a-Ge0.49Si0.15Se0.3S0.06 was studied in an ML model of a learned potential, where its density ρ equals 4.2 g/cm^3.

the monoclinic Rb4Cr2O5 (10-1) surface in No. 15 (from the bulk band edges) was studied in ML-hybrid DFT (HSE06), where its ionization potential (IP) equals 2.6 eV.

orthorhombic Zr3Ru in No. 71 was studied in ML-DFT (r2SCAN), where its B_0 equals 126 GPa.

tetragonal La2W3O12 in No. 82 was studied in ML-DFT (r2SCAN), where its B_0 equals 62 GPa.

Within ML-hybrid DFT (HSE06), a-Ge0.64Al0.31Ti0.05O1.845 (remark: a learned potential made the glass) is found to have an estimated E_g (with band tails) of 4.7 eV.

Within ML-hybrid DFT (HSE06), the (10-14) surface of InRhO3 in R-3 (from the bulk band edges) is found to have an ionization potential (IP) of 6.8 eV.

Within an ML model of the study of a defect (r2SCAN+rVV10, against HSE06's band edges), Ti on Sb's site in SnGeSb8Te14 in R-3m (remark: further charges may be stable) is found to have a defect formation energy E_f (E_F at midgap, most favorable chemical potentials) of 0.4 eV.

The (111) surface of La10Zn6O21 in Cmc21 was studied in ML-r2SCAN+U+rVV10, where its ionization potential (IP) equals 4.8 eV.

amorphous Ni0.73P0.27 alloy was studied in ML-DFT (r2SCAN) (remark: a learned potential made the glass), where its density ρ equals 7.8 g/cm^3.

Within ML-r2SCAN+rVV10, a cubic InAs(110)/cubic Mo3Ge(110) stack (remark: this method failed a lab check) is found to have a work of interfacial separation of 3.1 J m⁻².

monoclinic Y4HgMo3O16 in No. 13 was studied in ML-DFT (r2SCAN), where its high-frequency dielectric constant ε_∞ equals 4.7.

cubic Rb2LiTlBr6 in No. 225 was studied in ML-hybrid DFT (HSE06), where its estimated E_g equals 1.7 eV.

Within ML-r2SCAN+rVV10, the orthorhombic Y3CTe (201) surface in No. 35 is found to have a surface formation energy of 1.0 J m⁻².

Within ML-r2SCAN+rVV10, Ge and Te on each other's sites in tetragonal Y4SnGeTe2 in No. 119 (charge: 0) is found to have a formation energy of a close antisite pair of 0.2 eV.

Within ML-DFT (r2SCAN), amorphous Ir0.79Mo0.12B0.09 alloy (remark: a learned potential made the glass) is found to have a formation energy of 0.0 eV per atom.

tetragonal ZnGaAlTe4 in No. 82 was studied in ML-DFT (r2SCAN), where its electronic part of the relative permittivity at the r²SCAN level equals 8.